crystal; theory; remark; n-SBH [eV]
delafossite PtCoO2(0001) contact to cubic Ag2O(100); ML-r²SCAN+rVV10 with HSE06 band edges; this method failed a lab check; 0.09